VNi/a-Al$_{2}$O$_{3}$
functional: ML-DFT-r2SCAN
remark: a learned potential made the glass
work of adhesion W$_{ad}$ for rigid separation: 2.1 J/m2

CsC7Te [R-3]
functional: ML-DFT-HSE06
predicted E$_{gap}$: 0.0 eV

amorphous Ti51Si37Al12 oxide
functional: ML-r²SCAN with HSE06's shift
remark: a learned potential made the glass; this method failed a lab check
predicted optical band gap E$_{g}$ from the Tauc plot: 4.4 eV

HgP$_{2}$ [No. 96], substitutional Ge impurity at the P site
functional: ML-r²SCAN with HSE06 band edges
remark: further charges may be stable
acceptor ionization energy (0/-1): 0.4 eV

amorphous Mg53Ge47 oxide
functional: ML-r²SCAN+rVV10
remark: a learned potential made the glass
formation energy E$_{f}$: -2.3 eV/atom

CrMoN$_{2}$ [No. 164]
functional: ML-DFT-r2SCAN
predicted E$_{gap}$: 0.0 eV

crystalline MoAuN2 on amorphous HfO2
functional: ML-DFT-r2SCAN
remark: a learned potential made the glass
work of adhesion W$_{ad}$ for rigid separation: 1.8 J/m2

CrV$_{3}$O$_{9}$ [No. 15]
functional: ML-r²SCAN+U
valence-band hole effective mass: 9 m_e

Cu$_{2}$Ga$_{3}$AsSe$_{2}$S$_{2}$ [No. 119], substitutional Cd impurity at the Cu site
functional: ML-DFT-HSE06
remark: further charges may be stable
acceptor ionization energy (0/-1): 1.4 eV

K$_{3}$Ca$_{2}$F$_{7}$ [No. 139], (001) facet
functional: ML-DFT-r2SCAN
ionisation energy: 7.0 eV

a-In–As–Te–Se (2 at.% In, 11 at.% As, 78 at.% Te and 9 at.% Se)
functional: ML-r²SCAN+rVV10
remark: a learned potential made the glass
formation energy E$_{f}$: 0.1 eV/atom

P$_{14}$H$_{20}$Br$_{3}$IN$_{2}$ [No. 15]
functional: ML-DFT-HSE06
predicted E$_{gap}$: 3.7 eV

Rb$_{4}$Si$_{3}$Ag$_{2}$Cl$_{12}$F$_{6}$ [No. 4]
functional: ML-r²SCAN+rVV10
formation enthalpy: -2.2 eV/atom

Os$_{2}$As$_{3}$Se [No. 12]
functional: ML-r²SCAN and r²SCAN+rVV10
static dielectric constant κ: 27

SnGe(PO$_{4}$)$_{2}$ [No. 12]
functional: ML-DFT-r2SCAN
valence-band hole effective mass: 2.6 m_e

Li$_{5}$MgSc$_{2}$ [No. 166], (10$\bar{1}$4) facet
functional: ML-DFT-r2SCAN
γ$_{surf}$: 0.7 J/m2

Ba$_{6}$TaIn$_{2}$Pt [No. 32], neutral vacancy on the Ba sublattice, under barium-rich conditions
functional: ML-DFT-r2SCAN
defect formation enthalpy ΔH$_{f}$: 1.2 eV

Mg6AlGa7O18 [Fmmm], (013) surface
functional: ML-r²SCAN+rVV10
ionisation energy: 6.3 eV

ZnY2O4 [Fd-3m], (331) surface
functional: an ML model of the study of adsorption in HSE06 (starting from r²SCAN's structures)
E$_{ads}$(F) from HSE06: 0.0 eV

RbBO$_{3}$ [No. 14]
functional: ML-DFT-r2SCAN
average lattice thermal conductivity κ$_{L}$ at 300 K without isotope scattering (Boltzmann transport equation, r2SCAN): 1.1 W/mK

Ta$_{4}$CoGe [No. 124]
functional: ML-DFT-r2SCAN
electron-phonon resistivity at 300 K: 99 micro-ohm cm

CsLiTiS$_{3}$ [No. 63]
functional: ML-DFT-HSE06
predicted E$_{gap}$: 2.0 eV

CaGe$_{7}$N$_{10}$ [No. 7]
functional: ML-DFT-r2SCAN
K$_{0}$: 123 GPa

Pt$_{3}$Pb$_{2}$S$_{2}$ [No. 11]
functional: ML-DFT-r2SCAN
formation enthalpy: -0.4 eV/atom

amorphous Si72La15Ta13 oxynitride with 38% N
functional: an ML model of a learned potential
mass density (ρ): 4.1 g/cm³

Co$_{5}$Au$_{4}$Cu$_{2}$ [No. 167]
functional: ML-DFT-r2SCAN
formation enthalpy: 0.1 eV/atom

Cu$_{3}$NbSe$_{4}$ [No. 215], (100) facet
functional: ML-r²SCAN+rVV10
ionisation energy: 4.7 eV

CdZn4Te5 [P21]
functional: ML-DFT-r2SCAN
remark: without LO-TO splitting
ω$_{max}$(Γ): 193 cm-1

Ti$_{2}$NbCN$_{2}$ [No. 166]
functional: ML-DFT-r2SCAN
modulus of rigidity: 200 GPa

AuNi$_{3}$Si$_{8}$ [No. 221], Si diffusing interstitially, path: the easiest
functional: ML-r²SCAN on a learned potential's paths
diffusion barrier: 0.8 eV

Pd$_{2}$Si(10$\bar{1}$1) (Fe2P type)/Zn(0001) interface
functional: ML-r²SCAN+rVV10
remark: this method failed a lab check
work of separation: 1.9 J/m2

Ca$_{3}$Ir$_{7}$ [No. 12], (010) facet
functional: ML-DFT-r2SCAN
WF: 3.8 eV